Predictions of a model fitted to DFT for materials that may not exist:

## TlSrVTe$_4$ in Amm2, #38
ML-r2SCAN+rVV10 results
formation energy: -0.78 eV per atom

## Sr4Zn4Sb4TeSe in R-3m
ML-r2SCAN+rVV10 results
formation energy: -1.06 eV per atom

## YZr2Pt9 in P4/mmm
ML-DFT (r2SCAN) results
formation energy: -1.11 eV per atom

## RbSn$_2$F$_6$ in Fd$\bar{3}$m, #227
ML-r2SCAN+U results
formation energy: -2.58 eV per atom